Surrogate-model predictions

We ran ML-estimated r2SCAN+rVV10 on silver(110) with a BaNbO3(100) overlayer and found that its interfacial work of separation is 1.31 J/m².

When palladium monotelluride (10-10) with a niobium(110) overlayer is calculated with ML-estimated r2SCAN+rVV10, the interfacial work of separation is 3.06 J/m².

When iron diarsenide (010) with an actinium(110) overlayer is calculated with ML-estimated r2SCAN+rVV10 (remark: this method failed a lab check: work of separation), the interfacial work of separation is 2.09 J/m².

We ran ML-estimated r2SCAN+rVV10 on P6322 Ni3N(0001) on Fm-3m Co(100) and found that its interfacial work of separation is 4.28 J/m².

We ran ML-estimated r2SCAN+rVV10 on PtAl(110) with a NbIr(101) overlayer and found that its interfacial work of separation is 3.71 J/m².

We ran ML-estimated r2SCAN+rVV10 on P63/mmc AlTi4N3(0001) on Pm-3m TbZn(111) and found that its interfacial work of separation is 3.31 J/m².

We ran ML-estimated r2SCAN+rVV10 on SrAg5(10-10) with a BaNbO3(100) overlayer and found that its interfacial work of separation is 1.18 J/m².

When rhombohedral lanthanum aluminate (11-20) with a LaCuO3(10-14) overlayer is calculated with ML-estimated r2SCAN+rVV10 (remark: this method failed a lab check: work of separation), the interfacial work of separation is 3.23 J/m².

We ran ML-estimated r2SCAN+rVV10 on P4/mmm MnPt(101) on P6/mmm MgB2(10-11) and found that its interfacial work of separation is 3.11 J/m².

We ran ML-estimated r2SCAN+rVV10 on ScRh3(110) with an AuSn4(010) overlayer and found that its interfacial work of separation is 3.45 J/m².

When PdCu3(100) with a dimolybdenum boride (101) overlayer is calculated with ML-estimated r2SCAN+rVV10, the interfacial work of separation is 3.91 J/m².

We ran ML-estimated r2SCAN+rVV10 on zinc(0001) in contact with vanadium disilicide (11−21) (remark: this method has passed no lab check, and failed one on pairs that react) and found that its interfacial work of separation is 1.78 J/m².

When calcium selenide (100) with a VIr3(100) overlayer is calculated with ML-estimated r2SCAN+rVV10 (remark: this method failed a lab check: work of separation), the interfacial work of separation is 1.53 J/m².

When R32 Ni3Se2(10-11) on P-6m2 WC(11-20) is calculated with ML-estimated r2SCAN+rVV10, the interfacial work of separation is 2.51 J/m².

We ran ML-estimated r2SCAN+rVV10 on RbNdSe2(10-11) with a cubic strontium zirconate (100) overlayer and found that its interfacial work of separation is 0.69 J/m².

We ran ML-estimated r2SCAN+rVV10 on CuPd(110) in contact with niobium disilicide (0001) (remark: this method has passed no lab check, and failed one on pairs that react) and found that its interfacial work of separation is 3.98 J/m².